compound, space group, system, theory, remark, result
cubic Be4IrO7 (110), F-43m, -, an ML model of the study of adsorption in HSE06+D4 (starting from r2SCAN's structures), -, F adsorption energy (HSE06+D4) 0.87 eV
rhombohedral Cu2UI6 (0001), R-3, -, ML-DFT-r2SCAN, -, VBM depth below vacuum 5.67 eV
Zr2Al19CuNi14, P-31m, -, ML-DFT-r2SCAN, -, rigidity modulus 91 GPa
monoclinic Ag2IrF6, C2/m, -, ML-DFT-r2SCAN, without LO-TO splitting, ω_max(Γ) 571 cm^-1
monoclinic CaZnMoO5, Cc, -, ML-DFT-HSE06, -, clamped-ion dielectric permittivity ε(∞) 3.95
CuPd(110) on SiC(10−10) (4H structure), -, -, ML-r2SCAN+rVV10 with HSE06 band edges, -, n-type Schottky barrier 1.86 eV
"In0.125Al0.875P/CdS0.6875Te0.3125 heterojunction, (001) orientation, at the in-plane lattice constant of InP", -, -, ML-HSE06 + SOC, this method failed a lab check, CBO (CdS0.6875Te0.3125 − In0.125Al0.875P) -0.36 eV
tetragonal YHf3C3N (100), I4mm, -, ML-DFT-r2SCAN, -, surface energy per unit area 1.55 J m⁻²
Sn(100) on an antifluorite-type Li2O(111) substrate, -, -, ML-r2SCAN+rVV10 with HSE06 band edges, -, n-type Schottky barrier 5.09 eV
ZnO(000-1) contacted by Fe3Sn, -, -, ML-r2SCAN with HSE06 band edges, this method failed a lab check, n-type Schottky barrier 0.13 eV
orthorhombic Cs2TbYTe4, Pmma, -, ML-DFT-r2SCAN, -, E_form -1.68 eV/atom
tetragonal Os5As2, I4/mmm, -, ML-DFT (LDA), -, compression modulus 162 GPa
monolayer PdSe2 on RhTe2, -, -, ML-r2SCAN+rVV10, -, unrelaxed separation energy per unit area 0.33 J m⁻²
Fm-3m NdSb(100) on R-3m Bi2Te2S(0001), -, -, ML-r2SCAN+rVV10, this method failed a lab check, ideal work of separation 0.41 J m⁻²
tetragonal LaRu2Sn2, I4/mmm, -, ML-DFT-r2SCAN, -, E_form -0.42 eV/atom
tetragonal La12YMg3 (001), P4/mmm, -, an ML model of the study of adsorption in HSE06 (starting from r2SCAN's structures), -, ΔE_O* (HSE06) -3.10 eV
hexagonal Y3Rh9Sn3Si2, P-62m, -, ML-DFT-r2SCAN, -, estimated E_gap 0.00 eV
monoclinic AgIr3As6P2, P2/m, -, ML-DFT-r2SCAN, -, compression modulus 149 GPa
monoclinic BeCdIn2Sb4 (11-1), P21, -, ML-DFT-r2SCAN, -, surface energy per unit area 0.42 J m⁻²
PdTe on SiGe(110), -, -, ML-r2SCAN with HSE06 band edges, this method failed a lab check, n-type Schottky barrier 0.80 eV
Pb3NdAlTi3O12, R3c, Y on Ti's site, "an ML model of the study of a defect (r2SCAN, against HSE06's band edges)", further charges may be stable, "formation energy of the defect with the Fermi level at mid-gap, under growth conditions that favour it 0.72 eV"
orthorhombic Mg2Zn5Cd3Te10, Pmn21, -, ML-r2SCAN+rVV10, without LO-TO splitting, ω_max(Γ) 276 cm^-1
amorphous Zr0.6Al0.4O1.8/MoSe2 monolayer interface, -, -, ML-r2SCAN with hybrid band edges, a learned potential made the glass; this method failed a lab check, CBO (Zr0.6Al0.4O1.8 − MoSe2) 1.63 eV
monoclinic ErSnO3F, C2/m, -, ML-DFT-HSE06, 4f levels left out, estimated E_gap 4.76 eV